In place of calculations or measurements, all entries below give a machine-learned model's estimate of what the named method would yield. Some random noise has been added.

The surrogate r2SCAN+rVV10 number for the relaxed separation work (lower of the values for leaving the impurity on the film or on the substrate) of the Cu (111)/Ta-terminated Ta$_2$N (0001) (ε-Fe2N type) junction incorporating a sheet density of 4.1e14 Si atoms per cm² (remark: this method has passed no lab check, and failed one on pairs that react) is about 3.3 J/m2.
The entry for a nitrogen–scandium defect pair (NO–ScCu) in cuprite Cu₂O records the surrogate HSE06 hybrid DFT association energy (neutral defects, positive if bound) as 1.3 eV.
Estimated complex binding energy (sum of the two neutral formation energies minus that of the neutral pair) for one Pt atom adsorbed on the sheet and Mg substituting for W in adjacent positions in the monolayer WSe$_2$ lattice (surrogate HSE06 hybrid DFT): about 2.47 eV.
The predicted E_bind (isolated defects minus complex) for neutral pair from neutral constituents for a substitutional carbon impurity at the oxygen site adjacent to a substitutional iron impurity at the silicon site in quartz (silicon(IV) oxide) (P3₂21), using surrogate HSE06 hybrid DFT, is 3.1 eV.
Surrogate r2SCAN meta-GGA segregation energy (dopant energy at the best interface site minus that inside the semiconductor) for an extra Mo atom between lattice sites sitting between the amorphous Tb$_2$O$_3$ film and the Si (100) surface (remark: an idealized interface; a learned potential made the glass): about -0.5 eV.
Here the pair binding energy for neutral pair from neutral constituents (positive means attraction) for a H–N defect pair (H(i)–N(Te)) in zinc telluride is given by surrogate HSE06 hybrid DFT as 3.25 eV.
Question: For Sn (100) on TiSi$_2$ (001) (C54 structure) with 1.1e15 Cl atoms per square centimetre between them (remark: not checked against measurements), what is the work of adhesion (energy per area to part the interface into relaxed surfaces, leaving the impurity where the energy is lower) in surrogate r2SCAN meta-GGA? Answer: 0.5 J/m2.
Modelling the Li_i defect at the buried interface of LaZn-covered Si (100) (remark: an idealized interface) with surrogate r2SCAN meta-GGA, one finds that the segregation energy per dopant atom is 0.02 eV.
The value we adopt for the surrogate HSE06 hybrid DFT binding energy (positive if they attract) (between neutral defects) of the (Te_{O} + Mg_{Y}) complex in C-type O3Y2 is about 1.74 eV.
For the interfacial work of separation (both surfaces relaxed, impurity retained by the one that binds it more strongly) of Cr (110) in contact with ZnO (10$\bar{1}$0) (wurtzite type) across an interface containing an amount of F equivalent to 0.81 ML (remark: not checked against measurements), surrogate r2SCAN meta-GGA yields 0.5 J/m2.
Evaluating the relaxed adhesion energy (work per area to split the interface, minimized over which surface keeps the impurity) for the interface between Pd (001) and W$_2$C (111) (ζ-Fe2N type) containing a sheet density of 8.2e14 O atoms per cm² (remark: this method has passed no lab check, and failed one on pairs that react) with surrogate r2SCAN+rVV10 gives 1.65 J/m2.
What does surrogate HSE06 hybrid DFT give for the binding energy (positive if they attract) (between neutral defects) of a vacancy of Sb next to interstitial S in zinc-blende GaSb (F-43m)? 3.7 eV.
The surrogate HSE06 hybrid DFT number for the binding energy E_b (energy released on pairing) for neutral pair from neutral constituents of a Re-for-Zn substitution complexed with a Br-for-Te substitution in ZnTe is 0.2 eV.
